Formula & Symmetry & System & Theory & Remark & Result \\
\hline
tantalum niobium germanide TaNb2Ge & No. 10 & (22-1) surface & ML-r²SCAN & - & work function Φ 4.25 eV \\
Hf5Zr3Ti4InMo2 & No. 4 & - & ML-PBEsol & - & bulk modulus B0 120 GPa \\
NaYCrSO8 & No. 8 & - & ML-r²SCAN & - & hole effective mass mp* 6.7 m_0 \\
titanium platinum germanide TiPt5Ge & No. 123 & - & ML-r²SCAN & - & enthalpy of formation -0.74 eV atom⁻¹ \\
yttrium uranium sulfide Y6US12 & No. 71 & - & ML-r2SCAN+rVV10 & - & enthalpy of formation -2.19 eV atom⁻¹ \\
α-GaF3 & - & (01-12) surface, from the bulk band edges & ML-r2SCAN+U & - & ionization energy 11.78 eV \\
Ca2AuGa & R3m & neutral Au vacancy, Au-rich & ML-r2SCAN+rVV10 & - & E_form 1.89 eV \\
Ag6Sn5 intermetallic & No. 15 & (112) surface & ML-RPBE & - & work function Φ 4.12 eV \\
amorphous Al54P19Si19B8 oxide & - & - & ML-r2SCAN with HSE06's shift & a learned potential made the glass; this method failed a lab check & predicted Tauc gap energy ET 6.67 eV \\
Rh(001) on B-ended MgB2(0001) (aluminium diboride structure) & - & - & ML-r2SCAN+rVV10 & this method failed a lab check & W_sep 5.72 J m-2 \\
CuIn3P2S2 & No. 115 & N-for-S substitution (N(S)) & ML-r2SCAN+rVV10 with HSE06 band edges & further charges may be stable & (0/-1) level relative to the valence band maximum 0.45 eV \\
barium zinc indium germanide Ba15Zn6In6Ge10 & No. 38 & - & ML-r²SCAN & - & ħω_p 1.41 eV \\
PtAl4Ir5 intermetallic & No. 63 & - & ML-r²SCAN & - & enthalpy of formation -0.84 eV atom⁻¹ \\
aluminum cobalt boride AlCoB & No. 69 & - & ML-r²SCAN & - & predicted VBM–CBM gap 0.00 eV \\
Be10Tl3Ag2F25 & I41/a & - & ML-r²SCAN & - & hole effective mass mp* 34 m_0 \\
cobalt gold oxide CoAu2O5 & No. 2 & - & ML-r²SCAN & - & enthalpy of formation -0.33 eV atom⁻¹ \\
Fr3Rb9Br8Cl4 & I-43m & - & ML-r2SCAN+rVV10 & - & hole effective mass mp* 7.9 m_0 \\
BaPd2Ge & Pmmn & Pd and Ge on each other's sites, charge: 0 & ML-r²SCAN & - & energy required to interchange two atoms on nearby lattice sites 1.33 eV \\
amorphous As36S14Se50 & - & - & ML-r2SCAN+D3 & a learned potential made the glass & form. energy -0.03 eV atom⁻¹ \\
InGaSb (31.25% In)/InAlAs (50% In) heterojunction, coherently strained to (001)-oriented GaSb & - & - & ML-HSE06+SOC & this method failed a lab check & Ev(In0.3125Ga0.6875Sb) - Ev(In0.5Al0.5As) 0.81 eV \\
rubidium yttrium tin sulfide Rb2Y2SnS6 & No. 12 & - & ML-r2SCAN+rVV10 & - & predicted VBM–CBM gap 1.82 eV \\
scandium manganese silicide ScMn2Si & No. 123 & (113) surface & ML-r²SCAN & - & work function Φ 3.70 eV \\
Ba2Au3InGa4 & P-4m2 & - & ML-r²SCAN & - & ħω_p 4.51 eV \\
PdIn–Si(001) interface, with segregated Pt & - & - & ML-r²SCAN & - & interfacial energy 0.41 J m-2 \\